{"formula": "Cs2Na", "sg": "P-3m1", "case": "(11-20) surface", "xc": "ML-r²SCAN+rVV10", "electron work function [eV]": 2.04}
{"formula": "ScHf3Sb2", "sg": "I4mm", "xc": "ML-r2SCAN", "modulus of elasticity in shear [GPa]": 45.6}
{"formula": "Tl(0001) on ZnAl2O4(001) (spinel structure)", "xc": "ML-r²SCAN+rVV10", "remark": "this method failed a lab check", "ideal work of separation [J/m2]": 0.49}
{"formula": "orthorhombic ZnPtSeIF13", "sg": "Pmmn, no. 59", "case": "(130) surface plane", "xc": "ML-r²SCAN+rVV10", "surface energy [J/m2]": 0.24}
{"formula": "amorphous In51La25Hf24 oxide", "xc": "ML-r²SCAN with HSE06's shift", "remark": "a learned potential made the glass; this method failed a lab check", "predicted optical gap E_opt from Tauc extrapolation [eV]": 3.52}
{"formula": "orthorhombic CaSO4(100) with a rhombohedral CdCN2(01-12) overlayer", "xc": "ML-r²SCAN+rVV10 with HSE06 band edges", "valence band discontinuity ΔE_v (positive if higher in CdCN2) [eV]": 2.80}
{"formula": "Mo2B on a GaSb(110) substrate", "xc": "ML-r²SCAN with HSE06 band edges", "remark": "this method failed a lab check", "electron injection barrier [eV]": 0.24}
{"formula": "Ta(110) on a MoB(112) substrate", "xc": "ML-r²SCAN+rVV10", "remark": "this method failed a lab check", "ideal work of separation [J/m2]": 5.12}
{"formula": "CuPd(110) on a LaOBr(001) substrate", "xc": "ML-r²SCAN+rVV10 with HSE06 band edges", "electron injection barrier [eV]": 1.63}
{"formula": "Rb2TiP3Cl15", "sg": "P312", "xc": "ML-r²SCAN and r²SCAN+rVV10", "static dielectric constant": 6.55}
{"formula": "orthorhombic Ba2SrCa2Cu2O7", "sg": "Imm2, no. 44", "xc": "ML-r2SCAN", "remark": "without LO-TO splitting", "maximum zone-center phonon frequency (no LO-TO splitting) [cm⁻¹]": 561}
{"formula": "trigonal InGa2Si3Se9", "sg": "P312, no. 149", "case": "Se-site F (FSe), defect formation energy minimized over growth conditions", "xc": "ML-r²SCAN+rVV10 with HSE06 band edges", "remark": "further charges may be stable", "midgap formation energy [eV]": 0.80}